# A fitted model's guesses for materials that may not exist (not calculations)

Q: What does ML-r²SCAN give for RhMn3Zr4 in Pmmm?
A: The interband contribution to ε_2 at 1.25 eV is 27.4.